Machine-learning estimates, not calculations

## LuNbO4(110)/CsS(011) stack
ML-r2SCAN+rVV10 results
work of separation: 0.96 J m⁻²

## AlO2H(100)/SrGeTeO6(11-20) stack
ML-r2SCAN+rVV10 results
work of separation: 0.92 J m⁻²

## film of Pt3Sn(111) on KBr(001)
ML-r2SCAN+rVV10 results
remark: this method failed a lab check: a work of adhesion's change between two substrates
work of separation: 0.49 J m⁻²

## CrSb(10-10)/PdHg(111) stack
ML-r2SCAN+rVV10 results
work of separation: 1.85 J m⁻²

## Mo(110)/Rh2S3(001) stack
ML-r2SCAN+rVV10 results
remark: this method failed a lab check: work of separation
work of separation: 3.33 J m⁻²

## TbZn(110)/V3B4(001) stack
ML-r2SCAN+rVV10 results
work of separation: 3.55 J m⁻²

## IrO2(100)/orthorhombic CaSnO3(100) stack
ML-r2SCAN+rVV10 results
remark: this method failed a lab check: work of separation
work of separation: 2.73 J m⁻²

## HfIr3(111)/Cu(100) stack
ML-r2SCAN+rVV10 results
work of separation: 3.91 J m⁻²

## Mo(110) on VN(001) (rock salt structure)
ML-r2SCAN+rVV10 results
remark: this method has passed no lab check, and failed one on pairs that react
work of separation: 2.87 J m⁻²

## NdPt2(110)/Cu3NbS4(110) stack
ML-r2SCAN+rVV10 results
remark: this method failed a lab check: work of separation
work of separation: 1.77 J m⁻²

## Pnma CaTiO3(010) on Pm-3m LaAlO3(110)
ML-r2SCAN+rVV10 results
work of separation: 1.99 J m⁻²

## Nb2GaC(0001)/Ni3S2(10-11) stack
ML-r2SCAN+rVV10 results
work of separation: 3.53 J m⁻²

## Mo5Si3(110)/PtSn(10-10) stack
ML-r2SCAN+rVV10 results
work of separation: 2.51 J m⁻²

## TiSi2(021) [Cmcm]/Y3TaO7(100) stack
ML-r2SCAN+rVV10 results
remark: this method failed a lab check: work of separation
work of separation: 1.33 J m⁻²

## Mg(10-10)/SrPd5(0001) stack
ML-r2SCAN+rVV10 results
work of separation: 3.87 J m⁻²

## film of CuPd(110) on Sn-terminated Ti2SnC(0001)
ML-r2SCAN+rVV10 results
remark: this method has passed no lab check, and failed one on pairs that react
work of separation: 2.98 J m⁻²

## Pm-3m PrHg(110) on Fm-3m Mg2Ge(110)
ML-r2SCAN+rVV10 results
remark: this method failed a lab check: work of separation
work of separation: 1.55 J m⁻²

## film of Zr(0001) on Ni2Si(100)
ML-r2SCAN+rVV10 results
remark: this method has passed no lab check, and failed one on pairs that react
work of separation: 4.21 J m⁻²

## film of Ca(001) on Hf-terminated SrHfO3(010)
ML-r2SCAN+rVV10 results
remark: this method failed a lab check: a work of adhesion's change between two substrates
work of separation: 1.08 J m⁻²

## Fm-3m Au(110) on Fd-3m Y2Ti2O7(110)
ML-r2SCAN+rVV10 results
remark: this method failed a lab check: work of separation
work of separation: 0.71 J m⁻²

## film of Rh(111) on RhSi(110)
ML-r2SCAN+rVV10 results
remark: this method has passed no lab check, and failed one on pairs that react
work of separation: 4.02 J m⁻²

## Nb3Sn(100)/HfB2(0001) stack
ML-r2SCAN+rVV10 results
work of separation: 4.52 J m⁻²

## TbMg(100)/Si(100) stack
ML-r2SCAN+rVV10 results
remark: this method failed a lab check: work of separation
work of separation: 3.54 J m⁻²

## V(110)/TiSi2(001) [Fddd] stack
ML-r2SCAN+rVV10 results
work of separation: 5.05 J m⁻²